In place of calculations or measurements, all entries below give a machine-learned model's estimate of what the named method would yield. Some random noise has been added.

The ML-predicted HSE06 functional places the pair binding energy for neutral pair from neutral constituents (positive means attraction) for As at the Mo position complexed with Ti at the Mo position in 2H-MoS2 (P6_3/mmc) at about 0.2 eV.
Within ML-predicted HSE06, the association energy (neutral defects, positive means attraction) for H in an interstitial position adjacent to Sc in an interstitial position in β-Si₃N₄ (P6₃/m, no. 176) comes to 1.7 eV.
Going by ML-predicted HSE06, the attachment energy (one extra neutral interstitial joining a neutral cluster, positive if bound) for the defect in α-Ge made by adding an interstitial oxygen atom to a vacancy decorated with three S on adjacent substitutional sites should be 1.57 eV.
The table lists the ML-predicted r2SCAN+rVV10 work of adhesion (energy per area to part the interface into relaxed surfaces, leaving the impurity where the energy is lower) for the W(110)/LaScO3(100) interface after the addition of fluorine at 9.8 atoms per nm² (remark: this method failed a lab check: a work of adhesion's change between two substrates) as 1.7 J/m².
ML-predicted HSE06 binding energy (neutral defects, positive means attraction) for the C-Al pair (C_O–Al_Sc) in cubic Sc₂O₃ (Ia3̄): 0.3 eV.
We consider YF3(001) covered first with 2/3 ML of manganese and then with Os(0001) (remark: this method failed a lab check: a work of adhesion's change between two substrates), for which the ML-predicted r2SCAN+rVV10 relaxed work of adhesion is 1.4 J/m².
We report the ML-predicted r²SCAN interface segregation energy (lowest-energy interface site minus semiconductor bulk site) for Hf5Ge3 on Si(001) with magnesium substituting for Si at the interface (remark: an idealized interface) as -3.11 eV.
Modelling substitutional antimony on the Se site immediately neighbouring one aluminum atom adsorbed on the sheet in monolayer WSe2 with ML-predicted HSE06, one finds that the defect binding energy (pair and separate parts all uncharged, positive means bound) is about 1.5 eV.
For reference, the ML-predicted r²SCAN solute segregation energy (energy with the dopant at its preferred interface site less that with it in the semiconductor) for gallium substituting for Si located at the Si(110)/NbGe2 boundary (remark: an idealized interface) is -1.1 eV.
The ML-predicted HSE06 result for the binding energy Eb for neutral pair from neutral constituents (isolated defects minus complex) of titanium at an interstitial site complexed with arsenic at the oxygen position in fluorite CeO2 is 1.8 eV.
The binding energy (positive if they attract) (between neutral defects) for the F_Ge-Sb_Ge complex in diamond-cubic germanium, according to ML-predicted HSE06, is 1.0 eV.
